Mg2BrF3 [No. 166], V(Br) / ML-r²SCAN+rVV10 with HSE06 band edges (remark: further charges may be stable) / (+1/0) level relative to the valence band maximum 4.75 eV
GeS2 [Fdd2], F on S's site / ML-r²SCAN+rVV10 with HSE06 band edges (remark: further charges may be stable) / (+1/0) level relative to the valence band maximum 1.78 eV
Mg2V2O7 [No. 14], Mo(V) / ML-DD-RSH-CAM (remark: further charges may be stable) / (+1/0) level relative to the valence band maximum 4.54 eV
LaCo2PaO6 [No. 148], Pa(Co) / ML-HSE06 (remark: further charges may be stable) / (+1/0) level relative to the valence band maximum 3.22 eV
C10H10N2S6Zn [No. 15], O(N) / ML-r²SCAN+rVV10 with HSE06 band edges (remark: further charges may be stable) / (+1/0) level relative to the valence band maximum 1.16 eV
CuAlCl4 [No. 112], H(i) / ML-DD-RSH-CAM (remark: further charges may be stable) / (+1/0) level relative to the valence band maximum 3.14 eV
Cd2OS [No. 122], Cl(O) / ML-HSE06 (remark: further charges may be stable) / (+1/0) level relative to the valence band maximum 1.23 eV
Li2Ta4O11 [No. 167], V(O) / ML-r²SCAN with HSE06 band edges (remark: further charges may be stable) / (+1/0) level relative to the valence band maximum 4.37 eV